README: all listed values are machine-learned estimates of what the stated method would give and should not be cited as calculations or measurements. Some random noise has been added.

Estimated association energy for neutral pair from neutral constituents (positive = bound) for the (H_S–O_i) defect complex in 2H-WS2 (P63/mmc) (ML-estimated HSE06): 3.26 eV.
The ML-estimated HSE06 functional places the pairing energy for neutral defects (isolated defects minus complex) for the O_{i}–Ru_{i} center in zinc telluride (ZnTe) at 1.71 eV.
ML-estimated HSE06 predicts the binding energy Eb (positive = bound) for neutral defects for a pair made of interstitial Pt and N replacing F in fluorite calcium fluoride to be about 6.61 eV.
The ML-estimated HSE06 data give the pair binding energy (neutral defects, positive = bound) for F at a substitutional site next to a F interstitial defect in C (Fd-3m, #227) as 6.59 eV.
For the pairing energy (neutral defects, isolated defects minus complex) for a La–S defect pair (La_{N}–S_{O}) in sinoite (disilicon dinitride oxide), the ML-estimated HSE06 value is 0.71 eV.
Modelling the Fe–Si complex (Fe$_{B}$–Si$_{As}$) in cubic BAs with ML-estimated HSE06, one finds that the E$_{bind}$ (> 0 is attractive) for neutral defects is 0.7 eV.
The pair binding energy (neutral defects, isolated defects minus complex) for Si on S's site next to Ti on W's site in 2H-WS2 (P63/mmc), according to ML-estimated HSE06, is 0.5 eV.
With the ML-estimated HSE06 functional, the E$_{bind}$ (positive if bound) for neutral defects for the Sb$_{S}$-Ti$_{i}$ associate in 2H-MoS$_{2}$ works out to about 1.2 eV.
If ML-estimated HSE06 is used for the W–Si complex (W_i–Si_P) in zinc-blende InP (F-43m), the resulting binding energy E_b for neutral defects (energy cost of separating the pair) is 1.9 eV.
